Output of a DFT surrogate for known or invented materials (not calculations).

| Formula | Theory | Remark | Effective workfunction Φ_eff [eV] |
|---|---|---|---|
| Ti3Ru on amorphous HfSiO4 | ML-DFT-r2SCAN | a learned potential made the glass; this method failed a lab check | 3.96 |
| Mg3Be in contact with a-ZrO2, interfacial oxygen 2 nm⁻² | ML-DFT-r2SCAN | a learned potential made the glass; this method failed a lab check | 3.50 |
| La3Al in contact with a-Al2O3, interfacial oxygen 4.5 nm⁻² | ML-DFT-r2SCAN | a learned potential made the glass; this method failed a lab check | 3.19 |
| largely disordered Zn in contact with a-HfO2, interfacial oxygen 2 nm⁻² | ML-DFT-r2SCAN | a learned potential made the glass; this method failed a lab check | 4.29 |
| Cd3Al in contact with a-Al2O3 | ML-DFT-r2SCAN | a learned potential made the glass; this method failed a lab check | 3.74 |
| crystalline Mo3Ta in contact with a-ZrO2, interfacial oxygen 7 nm⁻² | ML-DFT-r2SCAN | a learned potential made the glass; this method failed a lab check | 4.21 |
| Al on amorphous ZrO2 | ML-DFT-r2SCAN | a learned potential made the glass; this method failed a lab check | 3.65 |
| W3Ti in contact with a-HfSiO4 | ML-DFT-r2SCAN | a learned potential made the glass; this method failed a lab check | 4.09 |
| W3Bi in contact with a-Al2O3 | ML-DFT-r2SCAN | a learned potential made the glass; this method failed a lab check | 4.28 |
| NbNi in contact with a-Al2O3 | ML-DFT-r2SCAN | a learned potential made the glass; this method failed a lab check | 4.03 |
| TiZr on amorphous SiO2 | ML-DFT-r2SCAN | a learned potential made the glass; this method failed a lab check | 3.69 |
| Y3Cd in contact with a-HfO2 | ML-DFT-r2SCAN | a learned potential made the glass; this method failed a lab check | 3.29 |
| largely disordered Nb3Pt in contact with a-Al2O3 | ML-DFT-r2SCAN | a learned potential made the glass; this method failed a lab check | 4.06 |
| crystalline HfC in contact with a-SiO2 | ML-DFT-r2SCAN | a learned potential made the glass; this method failed a lab check | 4.30 |
| Lu in contact with a-Al2O3 | ML-DFT-r2SCAN | a learned potential made the glass; this method failed a lab check | 3.41 |
| largely disordered TiTa on amorphous SiO2 | ML-DFT-r2SCAN | a learned potential made the glass; this method failed a lab check | 3.79 |
| Ru3V in contact with a-HfSiO4 | ML-DFT-r2SCAN | a learned potential made the glass; this method failed a lab check | 4.46 |
| RuHf in contact with a-Al2O3 | ML-DFT-r2SCAN | a learned potential made the glass; this method failed a lab check | 3.79 |
| crystalline IrN in contact with a-ZrO2, interfacial oxygen 7 nm⁻² | ML-DFT-r2SCAN | a learned potential made the glass; this method failed a lab check | 5.55 |
| Zr3Y in contact with a-HfSiO4 | ML-DFT-r2SCAN | a learned potential made the glass; this method failed a lab check | 3.75 |
| crystalline Ir3Ta in contact with a-ZrO2 | ML-DFT-r2SCAN | a learned potential made the glass; this method failed a lab check | 4.44 |
| Ni3Ba in contact with a-HfO2 | ML-DFT-r2SCAN | a learned potential made the glass; this method failed a lab check | 3.41 |
| largely disordered NiTl in contact with a-HfSiO4, interfacial oxygen 4.5 nm⁻² | ML-DFT-r2SCAN | a learned potential made the glass; this method failed a lab check | 4.88 |
| crystalline Hf3ZrC4 in contact with a-Al2O3, interfacial oxygen 2 nm⁻² | ML-DFT-r2SCAN | a learned potential made the glass; this method failed a lab check | 3.65 |